1. monolayer α-In2Se3 (octahedral In down) on Cu(100): ML-r2SCAN+rVV10 work of separation without relaxation 1.6 J/m2
2. 1L-arsenene on a V(100) electrode: ML-r2SCAN+rVV10 work of separation without relaxation 5.9 J/m2
3. monolayer Bi2Te3 on Bi(0001): ML-r2SCAN+rVV10 work of separation without relaxation 0.3 J/m2
4. monolayer Bi2Se3 on VTe2: ML-r2SCAN+rVV10 work of separation without relaxation 0.3 J/m2